Properties predicted by machine learning for materials that may not exist:

rhombohedral MgZrN2 (space group R-3m), tungsten on the zirconium site by ML-HSE06 (remark: further charges may be stable) -> charge-state transition level (0/-1) referenced to the VBM 2.24 eV
monoclinic Ga4GeO8 (space group C2/m), nitrogen on the oxygen site by ML-HSE06 (remark: further charges may be stable) -> charge-state transition level (0/-1) referenced to the VBM 2.31 eV